* Al3CrGePtAu3Se10 [P-1]: ML-r2SCAN+rVV10 energy of the lowest non-ferromagnetic order relative to the ferromagnetic state -5 meV per magnetic atom
* VYbO3 [P-1, triclinic]: ML-r2SCAN+U energy of the lowest non-ferromagnetic order relative to the ferromagnetic state -3 meV per magnetic atom
* Mo4RuSi3 [I4/mcm]: ML-r2SCAN energy of the lowest non-ferromagnetic order relative to the ferromagnetic state -1 meV per magnetic atom
* Ti2Ce9Si19P33N4 [P4bm, tetragonal]: ML-r2SCAN energy of the lowest non-ferromagnetic order relative to the ferromagnetic state -1 meV per magnetic atom
* Zn2Ni3 [I4/mmm]: ML-r2SCAN energy of the lowest non-ferromagnetic order relative to the ferromagnetic state 1 meV per magnetic atom
* V3Ta2B12 [C2/m, monoclinic]: ML-r2SCAN energy of the lowest non-ferromagnetic order relative to the ferromagnetic state -5 meV per magnetic atom
* Mn3NiO7 [P-1, triclinic]: ML-r2SCAN+U energy of the lowest non-ferromagnetic order relative to the ferromagnetic state -19 meV per magnetic atom
* V3MgNSe4 [Pmma, orthorhombic]: ML-r2SCAN energy of the lowest non-ferromagnetic order relative to the ferromagnetic state -36 meV per magnetic atom